1. a-SiO₂/a-HfO₂ interface with Zr–Tc oxide interlayer (cation ratio 75:25): ML-r²SCAN (remark: a learned potential made the glass; this method failed a lab check; the HfO2 is largely crystalline) threshold voltage shift -0.213 V
2. amorphous SiO2/HfO2 with an oxide layer of 75% Al and 25% Sm: ML-r²SCAN (remark: a learned potential made the glass; this method failed a lab check; the HfO2 is largely crystalline) threshold voltage shift -0.081 V
3. a-SiO₂/a-HfO₂ interface with Y–Zr oxide interlayer (cation ratio 50:50): ML-r²SCAN (remark: a learned potential made the glass; this method failed a lab check; the HfO2 is largely crystalline) threshold voltage shift -0.230 V
4. a-SiO₂/a-HfO₂ interface with Ga–In oxide interlayer (cation ratio 75:25): ML-r²SCAN (remark: a learned potential made the glass; this method failed a lab check; the HfO2 is largely crystalline) threshold voltage shift 0.047 V
5. a-SiO₂/a-HfO₂ interface with Li–La oxide interlayer (cation ratio 75:25): ML-r²SCAN (remark: a learned potential made the glass; this method failed a lab check; the HfO2 is largely crystalline) threshold voltage shift -0.836 V
6. a-SiO₂/a-HfO₂ interface with La–Ta oxide interlayer (cation ratio 75:25): ML-r²SCAN (remark: a learned potential made the glass; this method failed a lab check; the HfO2 is largely crystalline) threshold voltage shift -0.501 V
7. a-SiO₂/a-HfO₂ interface with Pm–Be oxide interlayer (cation ratio 75:25): ML-r²SCAN (remark: a learned potential made the glass; this method failed a lab check; the HfO2 is largely crystalline) threshold voltage shift -0.442 V
8. amorphous SiO2/HfO2 with an oxide layer of 50% In and 50% Sm: ML-r²SCAN (remark: a learned potential made the glass; this method failed a lab check; the HfO2 is largely crystalline) threshold voltage shift -0.321 V
9. amorphous SiO2/HfO2 with an oxide layer of 50% Al and 50% Gd, at 10.9×10¹⁴ cations/cm²: ML-r²SCAN (remark: a learned potential made the glass; this method failed a lab check; the HfO2 is largely crystalline) threshold voltage shift -0.207 V
10. stack with Rb oxide between amorphous SiO₂ and amorphous HfO₂: ML-r²SCAN (remark: a learned potential made the glass; this method failed a lab check; the HfO2 is largely crystalline) threshold voltage shift -2.192 V
11. amorphous SiO2/HfO2 with an oxide layer of P, at 3.6×10¹⁴ cations/cm²: ML-r²SCAN (remark: a learned potential made the glass; this method failed a lab check; the HfO2 is largely crystalline) threshold voltage shift -0.478 V
12. stack with V oxide between amorphous SiO₂ and amorphous HfO₂: ML-r²SCAN (remark: a learned potential made the glass; this method failed a lab check; the HfO2 is largely crystalline) threshold voltage shift -0.233 V
13. amorphous SiO₂/HfO₂ stack with an oxide layer whose cations are 50% germanium and 50% dysprosium at a combined areal density of 10.9×10¹⁴ cm⁻²: ML-r²SCAN (remark: a learned potential made the glass; this method failed a lab check; the HfO2 is largely crystalline) threshold voltage shift -0.198 V
14. GaO_x-inserted amorphous SiO₂/HfO₂ at a cation dose of 3.6×10¹⁴ cm⁻²: ML-r²SCAN (remark: a learned potential made the glass; this method failed a lab check; the HfO2 is largely crystalline) threshold voltage shift 0.134 V
15. a-SiO₂/a-HfO₂ interface with Tc–Sc oxide interlayer (cation ratio 75:25): ML-r²SCAN (remark: a learned potential made the glass; this method failed a lab check; the HfO2 is largely crystalline) threshold voltage shift -0.186 V
16. a-SiO₂/a-HfO₂ interface with Al–Nd oxide interlayer (cation ratio 50:50): ML-r²SCAN (remark: a learned potential made the glass; this method failed a lab check; the HfO2 is largely crystalline) threshold voltage shift -0.307 V
17. SrO_x-inserted amorphous SiO₂/HfO₂ at a cation dose of 3.6×10¹⁴ cm⁻²: ML-r²SCAN (remark: a learned potential made the glass; this method failed a lab check; the HfO2 is largely crystalline) threshold voltage shift -1.148 V
18. a-SiO₂/a-HfO₂ interface with Ga–Sn oxide interlayer (cation ratio 50:50): ML-r²SCAN (remark: a learned potential made the glass; this method failed a lab check; the HfO2 is largely crystalline) threshold voltage shift 0.045 V
19. a-SiO₂/a-HfO₂ interface with Cs–Bi oxide interlayer (cation ratio 75:25): ML-r²SCAN (remark: a learned potential made the glass; this method failed a lab check; the HfO2 is largely crystalline) threshold voltage shift -1.949 V
20. a-SiO₂/a-HfO₂ interface with U–Al oxide interlayer (cation ratio 75:25): ML-r²SCAN (remark: a learned potential made the glass; this method failed a lab check; the HfO2 is largely crystalline) threshold voltage shift -0.115 V
21. amorphous SiO2/HfO2 with an oxide layer of 75% Ag and 25% Zr: ML-r²SCAN (remark: a learned potential made the glass; this method failed a lab check; the HfO2 is largely crystalline) threshold voltage shift -0.843 V
22. amorphous SiO2/HfO2 with an oxide layer of 50% Li and 50% B: ML-r²SCAN (remark: a learned potential made the glass; this method failed a lab check; the HfO2 is largely crystalline) threshold voltage shift -0.700 V
23. a-SiO₂/a-HfO₂ interface with Ti–Mg oxide interlayer (cation ratio 75:25): ML-r²SCAN (remark: a learned potential made the glass; this method failed a lab check; the HfO2 is largely crystalline) threshold voltage shift -0.132 V
24. amorphous SiO2/HfO2 with an oxide layer of 50% Mo and 50% Zr: ML-r²SCAN (remark: a learned potential made the glass; this method failed a lab check; the HfO2 is largely crystalline) threshold voltage shift -0.177 V